Approximate values from a learned model for real and hypothetical materials (not calculations):

Compound	Space group	Case	Method	Formation enthalpy [eV]
Y4HfO2	R-3m	neutral Y vacancy, Y-rich	ML-r2SCAN+rVV10	1.75
Co1 Ga16 Lu2 Rh1 Zr2	P4/mmm, No. 123	neutral missing Co atom, Co-rich	ML-DFT (r2SCAN)	1.25
Ag2CoO2	Immm	neutral Ag vacancy, Ag-rich	ML-DFT (r2SCAN)	0.43
Ge1 Na1 Se3 Y1	P2$_{1}$/m, No. 11	neutral missing Ge atom, Ge-rich	ML-r2SCAN+rVV10	1.55
Cd1 F6 Sn1	R$\bar{3}$, No. 148	neutral missing Cd atom, Cd-rich	ML-DFT (r2SCAN)	10.64
Gd12V3CrNi9Se30O10	Pm	neutral Se vacancy, Se-rich	ML-DFT (r2SCAN)	0.88
Ba1 Pd1 Pt2	P6$_{3}$/mmc, No. 194	neutral missing Pd atom, Pd-rich	ML-DFT (r2SCAN)	0.58
Ni6 Se2 Si1	I4mm, No. 107	neutral missing Ni atom, Ni-rich	ML-DFT (r2SCAN)	0.25
Ti2Ni4P3	P-3m1	neutral P vacancy, P-rich	ML-DFT (r2SCAN)	2.70
Mg2 O4 Si1	P4$_{1}$22, No. 91	neutral missing O atom, O-rich	ML-DFT (r2SCAN)	6.84
Ir2 La1 Zn4	P4$_{2}$/mnm, No. 136	neutral missing Ir atom, Ir-rich	ML-DFT (r2SCAN)	1.15
Mg2VO3	Fddd	neutral O vacancy, O-rich	ML-r2SCAN+U	6.73